Estimated by a model fitted to DFT

crystal; symmetry; case; functional; E_b (positive = bound) for Fermi energy at the conduction band edge [eV]
monoclinic HfO2; P21/c; Ba on Hf's site next to a vacancy of Hf; ML-estimated HSE06 hybrid DFT; -0.52
β-SiC; -; substitutional lithium on the silicon site paired with substitutional cadmium on the carbon site (LiSi–CdC); ML-HSE06 hybrid DFT; 0.45